Crystal & Symmetry & Case & Theory & Valence band maximum below the vacuum level [eV] \\
\hline
(110) pyrochlore indium germanate surface & - & from the bulk band edges & ML-r2SCAN & 7.0 \\
(10-14) C14H12O2 surface & R3 & from the bulk band edges & ML-HSE06 & 6.1 \\